Machine-learning estimates, not calculations

With surrogate HSE06, we obtain for C incorporated on the O sublattice adjacent to In incorporated on the Hf sublattice in polar orthorhombic hafnium dioxide (#29) (remark: shallow levels aren't counted) a (+/0) level's depth below the conduction band minimum of 2.84 eV. Calculations on Sn on Si's site next to a vacancy of C in 4H-SiC (P63mc) with surrogate HSE06 (remark: shallow levels aren't counted) yield a (+/0) level's depth below the conduction band minimum of 1.54 eV. With ML-HSE06, we obtain for the Co interstitial adjacent to the Na interstitial in diamond cubic silicon a complex binding energy (Fermi level in the middle of the gap, isolated defects minus complex) of -0.28 eV. With surrogate HSE06, we obtain for Zn incorporated on the Zr sublattice adjacent to the Be interstitial in ordered Hf$_{0.5}$Zr$_{0.5}$O$_2$ (#7) (alloy in an ordered configuration) a complex binding energy (Zn$_{Zr}$[2-] + Be$_{i}$[2+] ⇌ (Zn$_{Zr}$-Be$_{i}$)[0], isolated defects minus complex) of 1.72 eV. With surrogate HSE06, we obtain for K on Al's site next to N on O's site in α-Al2O3 (R-3c) a complex binding energy (K$_{Al}$[2-] + N$_{O}$[-] ⇌ (K$_{Al}$-N$_{O}$)[3-], isolated defects minus complex) of -1.48 eV.